Estimated by a model fitted to DFT

compound  symmetry  case  theory  remark  result
AlN  -  tantalum diffusing interstitially, q=0  ML-r2SCAN  -  migration barrier 1.51 eV
cubic BN  F$\bar{4}$3m, cubic  sulfur–lithium complex (S$_\text{N}$–Li$_\text{B}$)  estimated HSE06  shallow levels aren't counted  ε(0/+) − E$_{v}$ 0.82 eV
4H-SiC  -  tin–beryllium complex (Sn$_\text{Si}$–Be$_\text{Si}$)  estimated HSE06  -  binding energy of the complex (positive means attraction) for Be$_\text{Si}$′ + Sn$_\text{Si}^{×}$ -> (Be$_\text{Si}$-Sn$_\text{Si}$)′ 0.13 eV
β-Si$_{3}$N$_{4}$  -  scandium diffusing interstitially, q=+3  ML-predicted r2SCAN  -  migration barrier 0.25 eV
diamond cubic Si  Fd-3m  Bi on Si's site next to vanadium (V, which isn't a vacancy) on Si's site  ML-estimated HSE06  shallow levels aren't counted  ε(0/+) − E$_{v}$ 0.41 eV
InP  -  carbon–boron complex (C$_\text{P}$–B$_\text{In}$)  ML-predicted HSE06  -  binding energy of the complex (positive means attraction) for B$_\text{In}^{×}$ + C$_\text{P}$′ + 3 h⁺ -> (B$_\text{In}$-C$_\text{P}$)$^{••}$ -0.1 eV
molybdenite (MoS$_{2}$)  P6$_{3}$/mmc, hexagonal  strontium–oxygen complex (Sr$_\text{Mo}$–O$_\text{S}$)  ML-estimated HSE06  shallow levels aren't counted  E$_{c}$ − ε(-/0) 1 eV
ZnO  -  sulfur–beryllium complex (S$_\text{O}$–Be$_\text{Zn}$)  ML-predicted HSE06  shallow levels aren't counted  E$_{c}$ − ε(2+/4+) 2.37 eV
alpha-Al$_{2}$O$_{3}$  -  iron–scandium complex (Fe$_\text{i}$–Sc$_\text{Al}$)  ML-HSE06  -  binding energy of the complex (positive means attraction) for neutral pair from neutral constituents 0.55 eV
monoclinic HfO$_{2}$  P2$_{1}$/c, monoclinic  phosphorus–barium complex (P$_\text{Hf}$–Ba$_\text{Hf}$)  ML-HSE06  -  binding energy of the complex (positive means attraction) for Ba$_\text{Hf}$′′ + P$_\text{Hf}$′ -> (Ba$_\text{Hf}$-P$_\text{Hf}$)′′′ 0.54 eV
quartz (SiO$_{2}$)  P3$_{2}$21, trigonal  lithium–phosphorus complex (Li$_\text{i}$–P$_\text{Si}$)  surrogate HSE06  shallow levels aren't counted  ε(2-/0) − E$_{v}$ 7.59 eV
baddeleyite (ZrO$_{2}$)  -  tungsten–carbon complex (W$_\text{Zr}$–C$_\text{O}$)  ML-estimated HSE06  -  binding energy of the complex (positive means attraction) for C$_\text{O}^{•••}$ + W$_\text{Zr}^{•}$ -> (C$_\text{O}$-W$_\text{Zr}$)$^{••••}$ 0.51 eV
zincblende ZnS  -  yttrium–carbon complex (Y$_\text{Zn}$–C$_\text{S}$)  ML-estimated HSE06  shallow levels aren't counted  ε(-/0) − E$_{v}$ 1.25 eV
monoclinic HfZrO$_{4}$  Pc, monoclinic  titanium–calcium complex (Ti$_\text{Hf}$–Ca$_\text{Zr}$), alloy with ordered site occupancy  ML-HSE06  -  binding energy of the complex (positive means attraction) for Fermi energy at the conduction band edge -0.54 eV
GaAs  -  carbon diffusing interstitially, q=+2  ML-predicted r2SCAN  -  migration barrier 0.98 eV
rutile TiO2  P42/mnm  C on O's site next to Ga on Ti's site  estimated HSE06  -  binding energy of the complex (positive means attraction) for neutral pair from neutral constituents 2.75 eV